Read every value below as a machine-learned estimate of what the stated method would give, not as a calculation or measurement. Some random noise has been added.

With the ML-predicted HSE06 functional, the defect-defect binding energy for a single H interstitial and an interstitial Zr atom side by side in silicon (remark: all defects neutral) works out to 1.8 eV.
Checked the ML-predicted HSE06 pair stabilization energy (energy saved by combining two neutral defects into a neutral complex) for a defect pair in Ge with In substituting for Ge next to the N_Ge substitutional defect and got 1.80 eV.
When NiAl(110)/orthorhombic perovskite-type LaScO3(100) with a sheet density of 1.1e15 P atoms per cm² between film and substrate (remark: not checked against measurements) is treated with ML-predicted r2SCAN, the relaxed separation work (lower of the values for leaving the impurity on the film or on the substrate) is 0.7 J/m².
According to ML-predicted r2SCAN, the best-site segregation energy (interface minus semiconductor interior) for the C_i defect placed at the W-on-Si(110) interface (remark: an idealized interface) equals -2.05 eV.
For a system consisting of an interface between ZrNi2Si2 and Si(001) containing Sn substituting for Si (remark: an idealized interface), the ML-predicted r2SCAN interface segregation energy is about -0.5 eV.
With ML-predicted HSE06, the binding energy (drop in energy from two distant neutral defects to one neutral pair) for SiGe, ordered as zinc blende (the real alloy is random) containing an interstitial Pt atom and Ta substituting for Ge as nearest neighbours is 2.9 eV.
Based on ML-predicted r2SCAN+rVV10, the work of separation (relaxed separated slabs minus the joined interface, per unit area, with the impurity on its preferred side) for a layer of Mg(0001) on a substrate of YOF(0001) (rhombohedral oxyfluoride structure) with 3.5 atoms/nm² of S sandwiched between them (remark: this method failed a lab check: a work of adhesion's change between two substrates) is estimated at about 0.4 J/m2.
Based on ML-predicted r2SCAN, the segregation energy (negative when the best interface site is more stable than a site inside the semiconductor) for Bi substituting for Ge where Pd2Ge (Fe2P type) meets Ge(111) (remark: an idealized interface) is estimated at about -1.1 eV.
Q: What is the ML-predicted HSE06 binding energy (energy released when two neutral defects form a neutral pair) for the nearest-neighbour configuration of Ta on a host lattice site and the N_i defect in Ge? A: about 3.30 eV.
This section concerns the nearest-neighbour pair of Li on a host lattice site and Bi on a host lattice site in Ge (Fd-3m), whose binding energy (cost of moving the two defects far apart, all species neutral) in ML-predicted HSE06 is 1.8 eV.
The value we adopt for the ML-predicted r2SCAN relaxed work of adhesion of Ru(0001) on La2SiO5(-101) (X1 oxyorthosilicate structure) with 5.5 atoms/nm² of Cl trapped beneath the film (remark: not checked against measurements) is about 0.2 J/m².
Estimated relaxed work of separation (cost per unit area of detaching the film, with the impurity on the more favourable face) for a film of Ga(010) on rock salt-type VN(110) with 4.2e14 atoms/cm² of S at the interface (remark: this method has passed no lab check, and failed one on pairs that react) (ML-predicted r2SCAN+rVV10): 1.59 J/m².
ML-predicted r2SCAN predicts the interfacial segregation energy for the S_Si substitutional defect at the interface that Si(001) forms with RuO2 (remark: an idealized interface) to be about -2.60 eV.
